Learned estimates of DFT results for possibly hypothetical materials (not simulated directly)

Q: What does ML-r²SCAN+rVV10 give for amorphous 66Ta₂O₅–17Y₂O₃–17Al₂O₃ (mol%) (remark: a learned potential made the glass)?
A: The density is 6.85 g/cm³.

Task: estimate the ML model of the study of adsorption in HSE06+D4 (starting from r²SCAN's structures) result for the (10-12) surface of Y2Fe3Si6 in P-3m1.
Answer: adsorption energy of CO by HSE06+D4 -2.30 eV